Estimated by a model fitted to DFT

ML-predicted HSE06 gives interstitial F paired with interstitial vanadium in baddeleyite-type hafnia a complex binding energy for (F$_\text{i}$–vanadium$_\text{i}$)[3+] from F$_\text{i}$[0] + vanadium$_\text{i}$[3+] (energy released on pairing) of 0.22 eV. surrogate HSE06 gives S in place of one C atom beside Pd substituting for C in 4H-SiC (space group P63mc) (remark: shallow levels aren't counted) a transition level below conduction band (+2/+1) of 1.95 eV.